Values estimated by a neural network for real and hypothetical materials.

We ran ML-HSE06 on a learned potential's paths on V_O migration in ZnZrO₃ (zinc zirconate) (space group #148) (ion charge: -2, path: the easiest) and found that its migration barrier is 0.7 eV.
When migration of the Ba interstitial in BaAl₂O₄ (barium monoaluminate) (space group #182) (ion charge: 2, path: the easiest) is calculated with ML-HSE06 on a learned potential's paths, the migration barrier is 1.1 eV.
When V_S migration in CuRhSeS (space group #14) (ion charge: -2, path: the easiest) is calculated with ML-HSE06 on a learned potential's paths, the migration barrier is 1.5 eV.
We ran ML-HSE06 on a learned potential's paths on Vac_Gd migration in scheelite gadolinium vanadate (ion charge: 3, path: the easiest) and found that its migration barrier is 2.9 eV.
When V_O migration in P₁₂O₂₅ (space group #11) (ion charge: -2, path: the easiest) is calculated with ML-HSE06 on a learned potential's paths, the migration barrier is 1.0 eV.
We ran ML-r²SCAN on a learned potential's paths on V_La migration in TiLa₃ intermetallic (space group #221) (path: the easiest) and found that its migration barrier is 0.4 eV.
When migration of the Mg interstitial in magnesium cadmium telluride (MgCd₃Te₄) (space group #215) (ion charge: 2, path: the easiest) is calculated with ML-HSE06 on a learned potential's paths, the migration barrier is 0.8 eV.
We ran ML-r²SCAN on a learned potential's paths on B migration by the vacancy mechanism in B2Te2O9 (space group P-1) (charge: 3, path: the easiest) and found that its migration barrier is 2.4 eV.